Estimated by a model fitted to DFT

According to ML-estimated r²SCAN+rVV10, I41/amd Mo2N(100) on Pnnm OsSb2(010) (remark: this method failed a lab check: work of separation) has an interfacial work of separation of 2.06 J/m^2.